Estimated by a model fitted to DFT

- alpha-Al2O3 in R-3c, F on O's site next to interstitial Cr: ML-estimated hybrid DFT (HSE06) (remark: shallow levels aren't counted) triple acceptor level (2-/3-) above Ev 8.07 eV
- monoclinic hafnium oxide in P21/c, No. 14, complex formed by a tantalum-for-hafnium substitution and interstitial carbon (Ta_Hf–C_i): ML-predicted hybrid DFT (HSE06) complex binding energy (Ta_Hf (q = +1) + C_i (q = 0) → (Ta_Hf-C_i) (q = +1), energy cost of separating the pair) 0.36 eV
- InGaZnO4 in P2/m, Ag on Zn's site next to Mg on Ga's site, an ordered alloy: ML-predicted hybrid DFT (HSE06) complex binding energy (neutral defects, energy cost of separating the pair) 0.34 eV
- c-boron nitride, complex formed by a silver-for-boron substitution and a boron monovacancy (Ag_B–V_B): ML-hybrid DFT (HSE06) (remark: shallow levels aren't counted) donor level (+/0) above Ev 0.71 eV
- beta-gallium oxide, complex formed by a carbon-for-oxygen substitution and interstitial potassium (C_O–K_i): surrogate hybrid DFT (HSE06) complex binding energy (C_O (q = +4) + K_i (q = +1) → (C_O-K_i) (q = +5), energy cost of separating the pair) -1.43 eV
- zirconia (ZrO2) in P21/c, No. 14, Lu_i migration, monoclinic, q = +3: estimated DFT (r2SCAN) migration barrier 2.28 eV
- ZrSiO4 in I41/amd, Cd on Si's site next to interstitial F: ML-estimated hybrid DFT (HSE06) (remark: shallow levels aren't counted) triple acceptor level (2-/3-) above Ev 2.64 eV
- wurtzite GaN in P63mc, Sn on Ga's site next to interstitial Ni: ML-estimated hybrid DFT (HSE06) complex binding energy (Fermi level at the conduction band minimum, energy cost of separating the pair) 0.05 eV
- alpha-quartz SiO2 in P3221, Ge on Si's site next to interstitial Li: ML-hybrid DFT (HSE06) (remark: shallow levels aren't counted) transition level (+/-) below Ec 2.33 eV
- gallium arsenide (GaAs), complex formed by a barium-for-gallium substitution and a carbon-for-gallium substitution (Ba_Ga–C_Ga): estimated hybrid DFT (HSE06) (remark: shallow levels aren't counted) donor level (+/0) above Ev 0.24 eV
- anatase titanium dioxide, complex formed by a hafnium-for-titanium substitution and an oxygen monovacancy (Hf_Ti–V_O): estimated hybrid DFT (HSE06) complex binding energy (neutral defects, energy cost of separating the pair) -0.21 eV
- silicon carbide (SiC) in P63mc, No. 186, Mo_i migration, 4H, q = +2: ML-estimated DFT (r2SCAN) migration barrier 3.05 eV